These calculated values have been blurred a little, so none is exact.

For GaAs on Ge(001) with Pb incorporated on Ge sites at the interface (sheet concentration of 1.55×10¹⁴ atoms/cm²), approximate DFT (r2SCAN) gives the shift in band alignment of GaAs with respect to germanium as 0.1 eV.
The band offset shift (AlAs − GaAs) that approximate DFT (r2SCAN) assigns to antimony occupying the arsenic site at the boundary between the AlAs layer and the underlying GaAs(001) (sheet concentration of 1.56×10¹⁴ atoms/cm²) is about 0.0 eV.
Checked the approximate hybrid DFT (HSE06) shift in band alignment of Si₀.₇₅Ge₀.₂₅ with respect to silicon for Pb in place of Ge or Si at the interface of Si0.75Ge0.25 on Si(001) (1.69×10¹⁴ per cm²) (remark: the alloy is an ordered stand-in) and got about 0.01 eV.
Property: band alignment shift δ(E_Ge − E_Si); system: Ge on (111) Si with Sn substitution for either Ge or Si at the interface (sheet concentration of 0.65×10¹⁴ atoms/cm²); approximate DFT (r2SCAN) value: 0.0 eV.
